Surrogate-model predictions

4H-CSi in P6<sub>3</sub>mc, hexagonal, vanadium replacing Si complexed with Se replacing Si by surrogate HSE06 -> binding energy E<sub>b</sub> for (Se<sub>Si</sub>-vanadium<sub>Si</sub>) (q = +1) from Se<sub>Si</sub> (q = +1) + vanadium<sub>Si</sub> (q = 0) (positive = bound) 1.07 eV
wurtzite AlN in P63mc, nearest-neighbour configuration of O on the N sublattice and Sb on the Al sublattice by ML-estimated HSE06 -> stabilization energy of the pair in O_N(+1) + Sb_Al(0) → O_N–Sb_Al(+1) 1.18 eV